Estimates, from a fitted model

# ML-estimated polycrystalline bulk modulus [GPa]; ML-estimated polycrystalline Young's modulus [gigapascals]; ML-estimated heat of formation [eV/atom]; ML-estimated atomic volume [Å³]; ML-estimated thermal conductivity [W m⁻¹ K⁻¹]
Ru₃Sb = 223, 234, -0.01, 15.10, 17
hexagonal Cr₂MnTe (P6₃/mmc, no. 194) = 70, 90, -0.18, 16.68, 4.5
SrGa2Se4 (I-42m) = 35.0, 52, -1.23, 26.7, 1.5
Ni₀.₈₈Zn₀.₁₂Pd₃Ge₀.₄₄ = 180, 152, -0.24, 13.96, 29
SSnAs = 35.4, 54, -0.34, 23.7, 1.6
MnAlPt₂ = 192, 163, -0.78, 14.54, 40
IF3 = 13.5, 22.8, -1.33, 17.30, 1.1
CdCo2O4 = 212, 169, -1.35, 10.40, 7.8
Cd₃Mo₃N = 148, 179, -0.07, 16.34, 7.7
SrSm₂Sc₆Hg₃Se₁₆ = 62, 66, -1.59, 25.2, 0.9
YAlCO₅ = 136, 182, -2.97, 10.53, 4.2
TiH6O3F4 (P-1) = 20.1, 34.0, -1.92, 9.45, 1.7
In₀.₀₂Ge₀.₉₈Te = 36.3, 53, -0.21, 27.4, 1.8
Al₀.₈Cu₀.₁₃Ni₆.₁₉Os₀.₈₈ = 212, 239, -0.15, 11.46, 22
ZnCo₅Sn₃ = 141, 174, -0.09, 14.79, 11
cubic Fe₀.₂₈Pt₀.₇₂ (Fm-3m, no. 225) = 245, 241, -0.21, 14.38, 18
ScCsAs₂O₇ = 57, 84, -2.24, 16.13, 2.2
NdAlSn = 70, 111, -0.69, 24.7, 3.0
Tm₂In₁₃Pd₆ = 90, 105, -0.56, 20.4, 25
CsBi₂F₇ = 36.2, 47.7, -2.52, 17.94, 0.67
STi₂Zr = 129, 180, -0.96, 16.98, 13
La₁.₉Mn₀.₁C₃ = 92, 111, -0.32, 16.96, 2.8
Al₂.₀₁SiH₀.₄₃O₅.₃₈F₀.₆₂ = 162, 247, -3.25, 9.42, 6.0
Zr₆AlSiC₄ = 156, 280, -0.96, 15.22, 19
AgSF₅ = 14.7, 13.5, -1.54, 14.86, 0.46
WSiO₄ = 170, 239, -2.48, 10.67, 9
rhombohedral Rb₂HfMg₃F₁₂ (R-3m, no. 166) = 60, 84, -3.81, 13.94, 2.2
CaSnAsF = 51, 63, -1.82, 21.1, 2.2
AuMo3S9F3 = 21.3, 29.2, -0.85, 20.8, 1.5
SeCo₂C = 122, 137, 0.01, 11.96, 7.2
V₀.₉Zn₀.₁ = 155, 137, -0.06, 13.97, 13
Rb₂Sb₆As₄Pd₃O₂₃ = 33.0, 49.3, -1.44, 16.45, 1.9